Estimates, from a fitted model

# ML-estimated enthalpy of formation [eV per atom]; ML-estimated volume per atom V₀ [Å³]; ML-estimated Debye characteristic temperature [K]; ML-estimated highest optical mode frequency [meV]; ML-estimated melting temperature [K]
Cl1 Nd1 Se1 | -2.39 25 255 29.0 1546
Ge2 Li6 O7 | -2.27 10.2 594 99.1 1512
Cs4EuF6 | -3.19 26 172 33.5 1056
As3 Nd1 Zn3 | -0.65 21 290 29.1 1406
K2Ti15Se19 | -1.31 21 276 38.5 1706
P1 Pb3 | -0.07 28 115 22.1 632
As2 Au1 | -0.02 20 225 27.4 893
K2Na3Sb2Rh3F24 | -2.41 14.3 282 83.7 817
Ag1 K1 Te1 (Pnma, no. 62) | -0.71 30 171 18.3 1070
Au2S3 | 0.00 22 165 51.0 761
H2CO3 | -1.22 9.9 318 383 297
Br6 Cs2 Se1 | -1.08 34 125 27.3 899
Cs3 Fe2 O17 V5 | -2.29 16.7 315 118 1209
NaCs2CeBr6 | -2.16 38 140 23.0 978
Ir0.6Cr0.4O2 | -1.31 10.2 499 93.5 1745
Al1 Ni2 | -0.49 11.6 439 44.3 1498